Estimated by a model fitted to DFT

ML-r2SCAN+rVV10 gives a film of lanthanum monotelluride (100) (Fm-3m) on TaMoN (001) (P4/nmm) an ideal work of separation (W_sep) of 1.13 J/m². ML-r2SCAN+rVV10 predicts that a film of gallium antimonide (110) (F-43m) on thallium bismuth telluride (01-12) (R-3m) has an ideal work of separation (W_sep) of 0.42 J/m². ML-r2SCAN+rVV10 gives Fm-3m Rh(111) on R-3c AlF3(10-14) (remark: this method failed a lab check: work of separation) an ideal work of separation (W_sep) of 0.52 J/m². ML-r2SCAN+rVV10 predicts that a film of scandium trialuminide (110) (Pm-3m) on strontium hafnate (001) (Pnma) (remark: this method failed a lab check: work of separation) has an ideal work of separation (W_sep) of 2.13 J/m².